Within ML-r2SCAN, La3Cu4Si4 [I-43m] is found to have an interband ε2 (1.5 eV) of 21.3.
La2Y6Hf9Ru3 [Cmce] was studied in ML-r2SCAN, where its interband ε2 (1.5 eV) equals 25.9.